crystal & space group & case & method & remark & result \\
\hline
As$_8$S$_9$ & P2/c & H interstitial defect & an ML model of the study of a defect (r2SCAN+rVV10, against HSE06's band edges) & further charges may be stable & formation energy of the defect with the Fermi level at mid-gap, under growth conditions that favour it 1.35 eV \\
β-Al0.75In0.5Ga0.75O3/β-In0.25Ga1.75O3 on β-Al0.25Ga1.75O3(010) & - & - & an ML model of a dielectric-dependent hybrid with spin–orbit coupling & this method failed a lab check & E$_v$(β-Al$_{0.75}$In$_{0.5}$Ga$_{0.75}$O$_3$) - E$_v$(β-In$_{0.25}$Ga$_{1.75}$O$_3$) 0.09 eV \\